A fitted model's guesses for possibly hypothetical materials (not simulated directly)

| compound | symmetry | theory | theoretical density [g cm⁻³] |
|---|---|---|---|
| SrHfCd3Ir3F24 | C2/m | ML-r²SCAN+rVV10 | 6.07 |